Surrogate-model predictions

Within surrogate r2SCAN+rVV10, Pnma Sr2Sn(100) on Fm-3m RbCl(100) is found to have an ideal work of separation of 0.33 J/m².
orthorhombic Cr3C2 (001) on cubic BaMoO3 (110) was studied in surrogate r2SCAN+rVV10, where its ideal work of separation equals 2.5 J/m².
cubic Ni (111) on cubic NbIr3 (110) was studied in surrogate r2SCAN+rVV10, where its ideal work of separation equals 4.5 J/m².
Within surrogate r2SCAN+rVV10, orthorhombic NiB (110) on orthorhombic CrB4 (001) is found to have an ideal work of separation of 3.72 J/m².
tetragonal Ga2AsP (112) [zincblende (110)] on cubic Si (100) was studied in surrogate r2SCAN+rVV10, where its ideal work of separation equals 1.7 J/m².
cubic VTc (110) on cubic Li (111) was studied in surrogate r2SCAN+rVV10, where its ideal work of separation equals 2.26 J/m².
Within surrogate r2SCAN+rVV10, cubic LaPd3 (100) on cubic ZrN (100) is found to have an ideal work of separation of 2.71 J/m².
Within surrogate r2SCAN+rVV10, cubic C (110) on tetragonal AgGaTe2 (110) is found to have an ideal work of separation of 1.68 J/m².
Within surrogate r2SCAN+rVV10, R-3c Ni3C(11-23) on P4/nmm ZrSiS(001) is found to have an ideal work of separation of 1.87 J/m².
Within surrogate r2SCAN+rVV10, hexagonal Ti2GaN (0001) on tetragonal CdZnTe2 (001) [zincblende (100)] (remark: this method failed a lab check: work of separation) is found to have an ideal work of separation of 2.26 J/m².
cubic Ac (100) on cubic ZnSe (100) was studied in surrogate r2SCAN+rVV10 (remark: this method failed a lab check: work of separation), where its ideal work of separation equals 2.18 J/m².
Within surrogate r2SCAN+rVV10, tetragonal Cs2HgO2 (001) on cubic MgO (100) is found to have an ideal work of separation of 0.23 J/m².
Within surrogate r2SCAN+rVV10, Ag(001) on VN(001) (rock salt structure) (remark: this method has passed no lab check, and failed one on pairs that react) is found to have an ideal work of separation of 1.4 J/m².
Within surrogate r2SCAN+rVV10, tetragonal Ba2TiSi2O8 (100) on orthorhombic Ca3VN3 (010) is found to have an ideal work of separation of 1.27 J/m².
cubic HfRu (110) on orthorhombic GdScO3 (001) was studied in surrogate r2SCAN+rVV10 (remark: this method failed a lab check: work of separation), where its ideal work of separation equals 2.81 J/m².
cubic FeCo (110) on rhombohedral CuAlO2 (01-12) was studied in surrogate r2SCAN+rVV10 (remark: this method failed a lab check: work of separation), where its ideal work of separation equals 1.52 J/m².
orthorhombic W2C (010) on monoclinic ZrS3 (001) was studied in surrogate r2SCAN+rVV10 (remark: this method failed a lab check: work of separation), where its ideal work of separation equals 2.13 J/m².
Within surrogate r2SCAN+rVV10, hexagonal Al5C3N (0001) on cubic RbF (100) is found to have an ideal work of separation of 0.6 J/m².
Within surrogate r2SCAN+rVV10, cubic Mo (100) on cubic Cu (100) is found to have an ideal work of separation of 3.69 J/m².
Within surrogate r2SCAN+rVV10, orthorhombic P2O5 (100) on tetragonal SnO2 (100) is found to have an ideal work of separation of 0.24 J/m².
cubic Au (110) on tetragonal AgAlS2 (101) was studied in surrogate r2SCAN+rVV10 (remark: this method failed a lab check: work of separation), where its ideal work of separation equals 1.17 J/m².
Within surrogate r2SCAN+rVV10, P-62m TaN(10-11) on P21/m ZrS3(001) (remark: this method failed a lab check: work of separation) is found to have an ideal work of separation of 1.02 J/m².
hexagonal Hf5Si3 (10-10) on cubic Y2C3 (100) was studied in surrogate r2SCAN+rVV10, where its ideal work of separation equals 3.19 J/m².
Within surrogate r2SCAN+rVV10, P-6m2 TaN(10-11) on I4/mmm SrGa4(101) is found to have an ideal work of separation of 2.9 J/m².